Rough figures, taken from calculations and perturbed at random

Crystal & Symmetry & Case & Theory & Remark & Result \\
\hline
hexagonal GaN & - & gallium vacancy beside scandium in place of one gallium atom & approximate HSE06 & Sc_Ga–v_Ga can rearrange into a lower defect & pair binding energy (Sc_Ga(0) + v_Ga(-2) → Sc_Ga–v_Ga(-2)) 0.3 eV \\
zinc-blende GaAs & F-43m & Mg at a site normally held by Ga and the Cu-on-Ga substitution on neighbouring sites & approximate HSE06 & - & binding energy of the pair in charge state -1 -0.06 eV \\